Estimated by a model fitted to DFT

compound	symmetry	case	functional	remark	result
monoclinic HfO2	P21/c	complex of substitutional Lu on the Hf site and an extra N atom between lattice sites at nearest-neighbour separation	surrogate HSE06	-	stabilization energy of the pair in Lu_Hf(-1) + N_i(+2) → Lu_Hf–N_i(+1) 0.8 eV
GeO2	-	I interstitial, q = +1, rutile	surrogate HSE06	-	migration barrier 0.84 eV
α-Al2O3	-	substitutional Li on the Al sublattice paired with Re substituting for Al	estimated HSE06	shallow levels aren't counted	0/-1 level, VBM-referenced 3.84 eV
rutile TiO2	P42/mnm	complex of Mo substituting for Ti and interstitial H	surrogate HSE06	shallow levels aren't counted	transition level below conduction band (+3/+2) 1.03 eV
4H-SiC	P63mc	Cu_C-H_Si pair	ML-estimated HSE06	-	association energy for Cu_C(-2) + H_Si(-2) → Cu_C–H_Si(-4) 0.81 eV
hexagonal La2O3	-	As substituting for O with a single C atom replacing La as its nearest neighbour	surrogate HSE06	shallow levels aren't counted	location of ε(+4/+2) above the valence band edge 2.26 eV
zinc-blende ZnTe	-	W substituting Zn and migrating via a Zn vacancy with charge 0	ML-predicted r2SCAN	-	hopping barrier for long-range diffusion 1.79 eV
zinc-blende CdTe	-	N_i interstitial beside an extra, interstitial lithium atom	ML-estimated HSE06	shallow levels aren't counted	ε(+1/0) above the valence band maximum 0.23 eV
zincite (ZnO)	-	nearest-neighbour configuration of one Al atom in place of a host Zn atom and Fe occupying one Zn site	surrogate HSE06	-	charge-conserving binding energy for Al_Zn(+1) + Fe_Zn(+1) → Al_Zn–Fe_Zn(+2) -0.45 eV
c-BAs	-	substitutional As on the B site as a nearest neighbour of the V_B defect	surrogate HSE06	-	binding energy associated with As_B(+2) + v_B(-1) → As_B–v_B(+1) 1.64 eV
zinc-blende InP	F-43m	complex of C occupying one In site and the S_P substitutional defect at nearest-neighbour separation	ML-predicted HSE06	shallow levels aren't counted	+2/0 charge-state transition energy above the VBM 0.68 eV
β-Ga2O3	-	N on O's site next to Ta on Ga's site	surrogate HSE06	shallow levels aren't counted	location of ε(+1/0) above the valence band edge 3.97 eV
ZrO2	P21/c	O-site Se with an adjacent O vacancy, q = 0, monoclinic	surrogate r2SCAN	-	diffusion barrier 2.75 eV
α-quartz SiO2	-	Ag_Si-Na_i pair	ML-estimated HSE06	-	defect-pair binding energy for Ag_Si(-1) + Na_i(+1) → Ag_Si–Na_i(0) 1.94 eV
wurtzite GaN	-	Te on the N sublattice with Se at a site normally held by N as its nearest neighbour	estimated HSE06	-	binding energy of the +2 complex -0.36 eV
silicon	-	nearest-neighbour pair of Ag substituting for Si and substitutional As on the Si site	ML-HSE06	shallow levels aren't counted	0/-1 ionization level above the VBM 0.83 eV